Within ML-HSE06 + spin-orbit coupling, In0.125Al0.875N/In0.125Al0.75Ga0.125N on ZnO(0001) (remark: this method failed a lab check) is found to have a valence-band offset (In₀.₁₂₅Al₀.₈₇₅N minus In₀.₁₂₅Al₀.₇₅Ga₀.₁₂₅N) of -0.1 eV.

the interface of Ga₀.₃₇₅In₀.₆₂₅P with In₀.₂₅Al₀.₇₅As₀.₇₅Sb₀.₂₅ on InAs₀.₆₂₅P₀.₃₇₅(001) was studied in ML-HSE06 + spin-orbit coupling (remark: this method failed a lab check), where its valence-band offset (In₀.₆₂₅Ga₀.₃₇₅P minus In₀.₂₅Al₀.₇₅As₀.₇₅Sb₀.₂₅) equals -0.1 eV.

Within ML-HSE06 + spin-orbit coupling, the interface of Si₀.₅Ge₀.₄₃₇₅Sn₀.₀₆₂₅ with Si₀.₂₁₈₇₅Ge₀.₆₈₇₅Sn₀.₀₉₃₇₅ on Si₀.₆₈₇₅Ge₀.₃₁₂₅(110) (remark: this method failed a lab check) is found to have a valence-band offset (Si₀.₅Ge₀.₄₃₇₅Sn₀.₀₆₂₅ minus Si₀.₂₁₈₇₅Ge₀.₆₈₇₅Sn₀.₀₉₃₇₅) of -0.4 eV.

the interface of AlSb₀.₁₂₅As₀.₈₇₅ with Zn₀.₅₆₂₅Mg₀.₄₃₇₅S₀.₇₅Te₀.₂₅ on GaAs(110) was studied in ML-HSE06 + spin-orbit coupling (remark: this method failed a lab check), where its valence-band offset (AlAs₀.₈₇₅Sb₀.₁₂₅ minus Zn₀.₅₆₂₅Mg₀.₄₃₇₅S₀.₇₅Te₀.₂₅) equals 0.9 eV.

the interface of MgS₀.₅Se₀.₄₃₇₅Te₀.₀₆₂₅ with GaAs on GaAs(001) was studied in ML-HSE06 + spin-orbit coupling (remark: this method failed a lab check), where its valence-band offset (MgS₀.₅Se₀.₄₃₇₅Te₀.₀₆₂₅ minus GaAs) equals -1.5 eV.

Within ML-HSE06 + spin-orbit coupling, In0.625Al0.1875Ga0.1875As/GaAs0.4375Sb0.5625 on InP(001) (remark: this method failed a lab check) is found to have a valence-band offset (In₀.₆₂₅Al₀.₁₈₇₅Ga₀.₁₈₇₅As minus GaAs₀.₄₃₇₅Sb₀.₅₆₂₅) of -0.5 eV.

the interface of In₀.₅Al₀.₅As₀.₇₅Sb₀.₂₅ with AlSb₀.₆₂₅As₀.₃₇₅ on InAs(001) was studied in ML-HSE06 + spin-orbit coupling (remark: this method failed a lab check), where its valence-band offset (In₀.₅Al₀.₅As₀.₇₅Sb₀.₂₅ minus AlAs₀.₃₇₅Sb₀.₆₂₅) equals 0.0 eV.

In0.125Al0.6875Ga0.1875N/In0.0625Al0.9375N on GaN(0001) was studied in ML-HSE06 + spin-orbit coupling (remark: this method failed a lab check), where its valence-band offset (In₀.₁₂₅Al₀.₆₈₇₅Ga₀.₁₈₇₅N minus In₀.₀₆₂₅Al₀.₉₃₇₅N) equals 0.2 eV.

the interface of AlP with Ga₀.₆₈₇₅In₀.₃₁₂₅P on Al₀.₃₁₂₅Ga₀.₆₈₇₅P(001) was studied in ML-HSE06 + spin-orbit coupling (remark: this method failed a lab check), where its valence-band offset (AlP minus In₀.₃₁₂₅Ga₀.₆₈₇₅P) equals -0.7 eV.

In0.3125Ga0.6875As/Hg0.0625Zn0.75Cd0.1875S0.25Se0.75 on GaAs(001) was studied in ML-HSE06 + spin-orbit coupling (remark: this method failed a lab check), where its valence-band offset (In₀.₃₁₂₅Ga₀.₆₈₇₅As minus Hg₀.₀₆₂₅Zn₀.₇₅Cd₀.₁₈₇₅S₀.₂₅Se₀.₇₅) equals 1.0 eV.

Within ML-HSE06 + spin-orbit coupling, the interface of Ga₀.₄₃₇₅In₀.₅₆₂₅As with In₀.₃₁₂₅Al₀.₂₅Ga₀.₄₃₇₅As₀.₂₅P₀.₇₅ on In₀.₃₇₅Al₀.₆₂₅As(001) (remark: this method failed a lab check) is found to have a valence-band offset (In₀.₅₆₂₅Ga₀.₄₃₇₅As minus In₀.₃₁₂₅Al₀.₂₅Ga₀.₄₃₇₅As₀.₂₅P₀.₇₅) of 0.3 eV.

Within ML-HSE06 + spin-orbit coupling, the interface of In₀.₁₂₅Al₀.₃₁₂₅Ga₀.₅₆₂₅P with Al₀.₇₅In₀.₂₅As on In₀.₂₅Ga₀.₇₅As(001) (remark: this method failed a lab check) is found to have a valence-band offset (In₀.₁₂₅Al₀.₃₁₂₅Ga₀.₅₆₂₅P minus In₀.₂₅Al₀.₇₅As) of 0.0 eV.

Within ML-HSE06 + spin-orbit coupling, the interface of Al₀.₅₆₂₅In₀.₄₃₇₅As with CdTe₀.₀₆₂₅S₀.₉₃₇₅ on GaAs(001) (remark: this method failed a lab check) is found to have a valence-band offset (In₀.₄₃₇₅Al₀.₅₆₂₅As minus CdS₀.₉₃₇₅Te₀.₀₆₂₅) of 0.9 eV.

Within ML-HSE06 + spin-orbit coupling, the interface of In₀.₂₅Ga₀.₇₅As₀.₉₃₇₅P₀.₀₆₂₅ with In₀.₅Ga₀.₅As₀.₃₁₂₅P₀.₆₈₇₅ on In₀.₃₇₅Al₀.₆₂₅As(001) (remark: this method failed a lab check) is found to have a valence-band offset (In₀.₂₅Ga₀.₇₅As₀.₉₃₇₅P₀.₀₆₂₅ minus In₀.₅Ga₀.₅As₀.₃₁₂₅P₀.₆₈₇₅) of 0.2 eV.

In0.6875Ga0.3125As/GaP on ZnSe0.5Te0.5(110) was studied in ML-HSE06 + spin-orbit coupling (remark: this method failed a lab check), where its valence-band offset (In₀.₆₈₇₅Ga₀.₃₁₂₅As minus GaP) equals 0.3 eV.

In0.5Ga0.5As0.8125P0.1875/AlAs0.5625Sb0.4375 on GaAs0.375Sb0.625(001) was studied in ML-HSE06 + spin-orbit coupling (remark: this method failed a lab check), where its valence-band offset (In₀.₅Ga₀.₅As₀.₈₁₂₅P₀.₁₈₇₅ minus AlAs₀.₅₆₂₅Sb₀.₄₃₇₅) equals 0.1 eV.